crystal & symmetry & theory & hydrostatic bulk modulus [GPa] \\
\hline
triclinic MgSi2(I2O7)2 & #1 & ML-r2SCAN+U & 30 \\
cubic Sc6In2B & #225 & ML-r²SCAN & 71 \\
TaMoNi6 & Pmm2 & ML-r²SCAN & 249 \\
tetragonal MgTa2Mn3 & #123 & ML-r²SCAN & 99 \\